Cu2Mg3SnP4 (copper magnesium tin phosphide) (#111) / ML-r²SCAN / estimated band gap: 0.14 eV
UAs (uranium arsenide) (#166) / ML-PBEsol with spin–orbit coupling / phonon-limited resistivity at 300 K: 32.5 μΩ cm
RuO2(110)/1L SnSe2 contact / ML-r2SCAN+rVV10 with HSE06 band edges (remark: this method failed a lab check) / electron barrier: 0.43 eV
Cs5Tm2Th3Pb5S15 (#36) / ML-r2SCAN+rVV10 / hole mass: 0.91 m_e